compound  space group  system  method  result
Zr$_3$O  R32  neutral vacancy on the zirconium sublattice, Zr-rich  ML-DFT (r2SCAN)  defect formation energy 3.01 eV
LaY$_2$Ni$_2$B$_{12}$W$_4$  P$\bar{3}$1c  -  ML-DFT (PBEsol)  predicted band gap 0.00 eV